Rough figures, taken from calculations and perturbed at random.

With approximate r²SCAN, the trap level Et − Ev (2−/0) for Al on Hf's site next to interstitial H in HfO2 (Pca21) is about 3.7 eV.
Density functional theory with approximate HSE06 with spin–orbit coupling puts the VBM of the first layer relative to the second layer for the junction between Ge and Ge0.53125Si0.46875 grown on Ge(110) at about 0.47 eV.
The approximate r²SCAN data give the solute energy within In0.5Al0.5P referenced to that within In0.5Ga0.5P for Cu as an interstitial at the interface of In0.5Al0.5P on In0.5Ga0.5P(001) (1.55×10¹⁴ per cm²) as -0.07 eV.
As for Mg_Ge or Mg_Si at the Ge/Si(110) interface (1.59×10¹⁴ cm⁻²), the site energy w.r.t. the main interface site (substitutional, bulk-like Si) with approximate r²SCAN comes out at about 1.0 eV.
Q: What is the approximate HSE06 migration barrier in all three dimensions for interstitial Cl (Cl_i) diffusion in bixbyite Y2O3 (Ia-3, q = -1)? A: about 2.61 eV.
The approximate HSE06 with spin–orbit coupling number for the VBM of the first layer relative to the second layer of the junction between Ga0.5In0.5Sb and Al0.9375In0.0625Sb grown on GaSb(001) is 0.62 eV.
The n-type SBH for monolayer GeS on Pd(100) (remark: the sheet didn't stay whole; this method failed a lab check: a barrier's change between two contacts, against spectra), according to approximate r2SCAN+rVV10 with HSE06 band edges, is about 0.97 eV.
For a system consisting of the F-Zn pair (F_O–Zn_In) in bixbyite In2O3, the approximate r²SCAN E(d = 4.31 Å) − E(nearest pair) for q = 0 (lowest found) is about 0.2 eV.
When a film of crystalline Ti3V on a-ZrO2, with 7 interfacial O atoms per nm² (remark: a learned potential made the glass) is treated with approximate r²SCAN, the unrelaxed W_sep is about 4.02 J m⁻².
For vacancy-mediated Nb diffusion on the Ti sublattice in hcp Ti (P63/mmc), approximate r²SCAN gives the vacancy formation energy (Evf) as about 2.7 eV.
For substitutional Al on the Ga or In site at the In0.5Ga0.5P/GaAs(001) heterointerface (1.56×10¹⁴ cm⁻²), the approximate HSE06 E_rel (Ga site, In0.5Ga0.5P interior, main interface site = 0) is -0.04 eV.
The approximate r2SCAN (Ansatz, on a learned potential's structure, mesh ang: 24, spin orbit: True) functional places the segregation energy normalized by the number of defects for a Σ5(310) grain boundary in W with O in hole 1 at -3.1 eV.
Turning to a Σ3(112) grain boundary in Cu with S at both interstitial site 1 and the tight substitutional site, the approximate r²SCAN segregation energy normalized by the number of defects amounts to -0.72 eV.
The approximate PBE0 trap level Et − Ev (2−/1−) for Mg on B's site next to Si on B's site in h-BN (P63/mmc) (remark: the host may rearrange around Mg_B–Si_B(-1); the host may rearrange around Mg_B–Si_B(-2)) is 4.57 eV.
For a system consisting of substitutional Al on the Ga or In site at the In0.5Ga0.5P/GaAs(001) heterointerface (1.56×10¹⁴ cm⁻²), the approximate r²SCAN segregation energy from bulk In0.5Ga0.5P is 0.0 eV.
Modelling interstitial Ru (Ru_i) diffusion in zircon-type ZrSiO4 (I41/amd, q = +2) (remark: At the highest saddle the closed shell isn't the lowest electronic state; If the spin changes on the way, to 2 unpaired electrons, the barrier in r2SCAN could be as low as 1.82 eV; If the spin changes on the way, to 2 unpaired electrons, the barrier in HSE06 could be as low as 1.93 eV) with approximate r²SCAN, one finds that the upper-bound estimate of the three-dimensional migration energy barrier is about 3.92 eV.
